Machine-learning estimates, not calculations

ML-estimated HSE06 run on wurtzite GaN, V_Ga defect and a single Ag atom replacing Ga on neighbouring sites finished: binding energy for Ag_Ga(-1) + v_Ga(0) → Ag_Ga–v_Ga(-1) = 1.19 eV
ML-predicted HSE06 run on ferroelectric orthorhombic HfO2, F_O substitution paired with tin on the hafnium site finished: charge-conserving binding energy for F_O(+1) + Sn_Hf(-2) → F_O–Sn_Hf(-1) = 0.83 eV
ML-r2SCAN run on SiC, P(i) [-1], 3C finished: hopping barrier for long-range diffusion = 1.61 eV